Values estimated by a neural network for known or invented materials (not simulated directly):

Formula	Symmetry	Functional	Predicted band gap [eV]
BBiC4Ca2Ni	Cm	ML-vdW-DF3-opt2	0.00
La2O3	I4/m	ML-r2SCAN meta-GGA	3.88
TiV7Zr16	Pm	ML-r2SCAN meta-GGA	0.00
CMoPtTa2	P4/mmm	ML-r2SCAN meta-GGA	0.00